Surrogate-model predictions

monoclinic HfO2, Fe_Hf substitutional defect and Nb at a site normally held by Hf side by side by surrogate HSE06 => binding energy associated with Fe_Hf(-2) + Nb_Hf(-1) → Fe_Hf–Nb_Hf(-3) -0.33 eV